Surrogate-model predictions

bixbyite In2O3, nearest-neighbour pair of the V_O defect and one Zn atom in place of a host In atom by ML-HSE06 (remark: shallow levels aren't counted) → transition level below conduction band (+2/+1) 2.38 eV
rutile SnO2, single H interstitial with one Mg atom in place of a host Sn atom as its nearest neighbour by ML-estimated HSE06 (remark: shallow levels aren't counted) → distance of the +1/0 level below the conduction band 2.19 eV